| Formula | Space group | Functional | max. phononic bandgap width [1/cm] |
|---|---|---|---|
| HgGa4P4Se | R3m, No. 160 | ML-r2SCAN+rVV10 | 39 |
| BiTeI (bismuth telluroiodide) | Pnma, No. 62 | ML-r2SCAN+rVV10 | 9 |
| Sr2YAuO6 | Fm-3m, No. 225 | ML-r2SCAN | 174 |
| Cd4Cu2Sc2O9 | Fmmm, No. 69 | ML-r2SCAN | 0 |
| AgInSe2 (silver indium selenide) | I-42d, No. 122 | ML-r2SCAN | 25 |
| Bi2MgZrO6 | P2_1/c, No. 14 | ML-r2SCAN | 29 |
| Ba3O4 | P4_2/mbc, No. 135 | ML-r2SCAN | 309 |
| CuMnZrTe4 | Imma, No. 74 | ML-r2SCAN | 5 |
| KScO2 | I-42d | ML-r2SCAN | 96 |
| ScInO2F2 | P1, No. 1 | ML-r2SCAN | 0 |
| MgMn2O | Pnma | ML-r2SCAN | 33 |
| BeSnSbAs | R3m, No. 160 | ML-r2SCAN+rVV10 | 185 |
| Tl2PbTiS4 | C2/c, No. 15 | ML-r2SCAN+rVV10 | 58 |
| Si2CuO4 | I4_1/a, No. 88 | ML-r2SCAN | 156 |
| Cu2(SbO4)I | Ama2, No. 40 | ML-r2SCAN | 61 |
| BiMgIrN6 | P321, No. 150 | ML-r2SCAN | 592 |
| Sc2Na3 | Cmcm, No. 63 | ML-r2SCAN | 4 |
| MoV3Se6 | P-1, No. 2 | ML-r2SCAN | 4 |
| Sr6MnIn(BO3)6 | P-1, No. 2 | ML-r2SCAN+U | 206 |
| Ba2YGaO5 | Imma | ML-r2SCAN | 44 |
| Ho2Co(SO4)2(SeO3)2 | P-1, No. 2 | ML-r2SCAN+U | 211 |
| MnV2O6 (manganese metavanadate) | C2/c, No. 15 | ML-r2SCAN+U | 96 |
| Ag2Cr2TiS6 | P-31m, No. 162 | ML-r2SCAN | 0 |
| Na3LaO3 | I-43m, No. 217 | ML-r2SCAN | 15 |